## orthorhombic Ba2Si5N8 in Pmn2_1, oxygen on the nitrogen site (O_N)
ML-r²SCAN with HSE06 band edges results
remark: further charges may be stable
transition level above valence band (+1/0): 3.9 eV

## antiperovskite K3OI, chlorine on the oxygen site (Cl_O)
ML-r²SCAN+rVV10 with HSE06 band edges results
remark: further charges may be stable
transition level above valence band (+1/0): 2.3 eV

## monoclinic Cu2ZrO3 in C2/m, magnesium on the copper site (Mg_Cu)
ML-HSE06 results
remark: further charges may be stable
transition level above valence band (+1/0): 2.2 eV

## cubic ordered Mg0.25Cd0.75Se in P-43m, rhenium on the magnesium site (Re_Mg)
ML-HSE06 results
remark: further charges may be stable
transition level above valence band (+1/0): 1.6 eV

## hexagonal LiRaAs in P-6m2, radium-on-lithium antisite (Ra_Li)
ML-HSE06 results
remark: further charges may be stable
transition level above valence band (+1/0): 1.1 eV

## orthorhombic Li2SiTeS2 in Cmc2_1, fluorine on the sulfur site (F_S)
ML-r²SCAN with HSE06 band edges results
remark: further charges may be stable
transition level above valence band (+1/0): 1.8 eV

## orthorhombic Sr2ScGaS5 in Cmc2_1, cobalt on the strontium site (Co_Sr)
ML-HSE06 results
remark: further charges may be stable
transition level above valence band (+1/0): 0.3 eV

## BS2 in P21/c, P on S's site
ML-HSE06 results
remark: further charges may be stable
transition level above valence band (+1/0): 0.5 eV

## tetragonal MgSiAs2 in I-42d, indium on the magnesium site (In_Mg)
ML-HSE06 results
remark: further charges may be stable
transition level above valence band (+1/0): 1.8 eV

## Na2LaTcN4 in Pmn21, Mo on La's site
ML-HSE06 results
remark: further charges may be stable
transition level above valence band (+1/0): 2.2 eV

## orthorhombic RbLuMo2O8 in Pbcn, molybdenum-on-lutetium antisite (Mo_Lu)
ML-DD-RSH-CAM results
remark: further charges may be stable
transition level above valence band (+1/0): 4.1 eV

## MgTe in P1, Fe on Mg's site
ML-r²SCAN with HSE06 band edges results
remark: further charges may be stable
transition level above valence band (+1/0): 0.7 eV